{"formula": "K2Mg3S4", "sg": "Fddd, orthorhombic", "case": "(001) slab, from the bulk band edges", "xc": "ML-HSE06 hybrid DFT", "ionization potential [eV]": 5.1}
{"formula": "Pd(100)–single-layer arsenene interface", "xc": "ML-r2SCAN+rVV10", "unrelaxed work of separation [J/m²]": 2.2}
{"formula": "Hf3WC4", "sg": "R-3m, rhombohedral", "xc": "ML-r2SCAN meta-GGA", "shear modulus [GPa]": 212}
{"formula": "amorphous Sb28As19Se53", "xc": "ML-r2SCAN+rVV10", "remark": "a learned potential made the glass", "formation energy [eV/atom]": -0.1}
{"formula": "InGa3N4", "sg": "Cm, monoclinic", "case": "Ag on the Ga site", "xc": "an ML model of the study of a defect (r2SCAN, against HSE06's band edges)", "remark": "further charges may be stable", "defect's formation energy in mid-gap, under the growth that favours it [eV]": 4.9}
{"formula": "Ni12Si3Sb", "sg": "Im-3m, cubic", "case": "(211) slab", "xc": "ML-r2SCAN meta-GGA", "work function [eV]": 4.7}
{"formula": "a-Si-Y-Sc-O-N (cation ratio Si:Y:Sc = 54:26:20, N/(N+O) = 0.29)", "xc": "ML-r2SCAN meta-GGA", "remark": "a learned potential made the glass", "formation energy [eV/atom]": -2.7}
{"formula": "SrAuZn3", "sg": "Cmcm, orthorhombic", "case": "(001) slab", "xc": "ML-r2SCAN meta-GGA", "surface energy [J/m²]": 0.9}